Output of a DFT surrogate for materials that may not exist:

When CTaV in P3m1 is calculated with ML-r²SCAN, the shear modulus is 128 GPa.
When the (411) surface plane of manganese metal in Im3̄m is calculated with ML-r²SCAN, the work function is 3.78 eV.
We ran ML-r²SCAN on Mg5Cu in Cmmm and found that its estimated band gap is 0.00 eV.
When amorphous SiO2/HfO2 with an oxide layer of 50% Ba and 50% Th is calculated with ML-r²SCAN (remark: a learned potential made the glass; this method failed a lab check; the HfO2 is largely crystalline), the threshold shift is -0.938 V.